Machine-learning estimates, not calculations

Q: What does ML-r2SCAN+rVV10 give for β-Co (111)/hexagonal VP (10-10)?
A: The ideal work of separation (W_sep) is 3.34 J/m^2.

Q: What does ML-r2SCAN+rVV10 give for Pnma Ni2Ge(001) on P4/nmm LiOH(001) (remark: this method failed a lab check: work of separation)?
A: The ideal work of separation (W_sep) is 0.56 J/m^2.